Estimates from a network trained on simulations for known or invented materials.

ML-r²SCAN with HSE06 band edges run on Yb3Si5 on AlAs(110) (remark: this method failed a lab check) finished: n-type Schottky barrier height = 0.71 eV
ML-r²SCAN with HSE06 band edges run on CuAl/3C-SiC(100) contact (remark: this method failed a lab check) finished: n-type Schottky barrier height = 0.47 eV
ML-r²SCAN with HSE06 band edges run on Yb on 6H-SiC(000-1) (remark: this method failed a lab check) finished: n-type Schottky barrier height = 2.00 eV
ML-r²SCAN with HSE06 band edges run on ScIr/Si(111) contact, with S segregated at the interface (remark: this method failed a lab check) finished: n-type Schottky barrier height = 0.33 eV
ML-r²SCAN with HSE06 band edges run on Nb₃Ge/GaN(101̄0) contact (remark: this method failed a lab check) finished: n-type Schottky barrier height = 0.90 eV
ML-r²SCAN with HSE06 band edges run on PtSb/6H-SiC(0001̄) contact (remark: this method failed a lab check) finished: n-type Schottky barrier height = 1.02 eV
ML-r²SCAN with HSE06 band edges run on TiAl on O-terminated diamond(110) (remark: this method failed a lab check) finished: n-type Schottky barrier height = 3.17 eV
ML-r²SCAN with HSE06 band edges run on PtPb₄/ZnS(001) contact (remark: this method failed a lab check) finished: n-type Schottky barrier height = 1.60 eV
ML-r²SCAN with HSE06 band edges run on AuGa/InAlP₂(110) contact (remark: this method failed a lab check) finished: n-type Schottky barrier height = 1.27 eV
ML-r²SCAN with HSE06 band edges run on ScRh/β-Ga₂O₃(100) contact (remark: this method failed a lab check) finished: n-type Schottky barrier height = 0.06 eV
ML-r²SCAN with HSE06 band edges run on LaPb3 on diamond(110) (remark: this method failed a lab check) finished: n-type Schottky barrier height = 4.07 eV
ML-r²SCAN with HSE06 band edges run on Zr₂Ag/AlGaN₂(0001̄) contact (remark: this method failed a lab check) finished: n-type Schottky barrier height = 1.14 eV
ML-r²SCAN with HSE06 band edges run on Pd/GaN(101̄0) contact (remark: this method failed a lab check) finished: n-type Schottky barrier height = 1.59 eV
ML-r²SCAN with HSE06 band edges run on YPd₃/ZnS(001) contact (remark: this method failed a lab check) finished: n-type Schottky barrier height = 0.99 eV
ML-r²SCAN with HSE06 band edges run on ScNiGa2 on Si(110), with segregated Mo (remark: this method failed a lab check) finished: n-type Schottky barrier height = 0.35 eV
ML-r²SCAN with HSE06 band edges run on YZn/Cd₂SeTe(001) contact (remark: this method failed a lab check) finished: n-type Schottky barrier height = -0.24 eV
ML-r²SCAN with HSE06 band edges run on YH₂/N-terminated diamond(100) contact (remark: this method failed a lab check) finished: n-type Schottky barrier height = 3.42 eV
ML-r²SCAN with HSE06 band edges run on InP3 on AlN(10-10) (remark: this method failed a lab check) finished: n-type Schottky barrier height = 2.34 eV
ML-r²SCAN with HSE06 band edges run on ScB₁₂/InAlAs₂(110) contact (remark: this method failed a lab check) finished: n-type Schottky barrier height = 0.31 eV
ML-r²SCAN with HSE06 band edges run on Mg₂Cu/BP(110) contact (remark: this method failed a lab check) finished: n-type Schottky barrier height = 1.40 eV
ML-r²SCAN with HSE06 band edges run on TiPt₈/c-BN(110) contact (remark: this method failed a lab check) finished: n-type Schottky barrier height = 3.21 eV
ML-r²SCAN with HSE06 band edges run on W5Si3 on InGaP2(001) (remark: this method failed a lab check) finished: n-type Schottky barrier height = 0.83 eV
ML-r²SCAN with HSE06 band edges run on Ti₂Ga₃/ZnO(0001) contact (remark: this method failed a lab check) finished: n-type Schottky barrier height = -0.88 eV
ML-r²SCAN with HSE06 band edges run on CoGa₃/ZnO(0001̄) contact (remark: this method failed a lab check) finished: n-type Schottky barrier height = -0.19 eV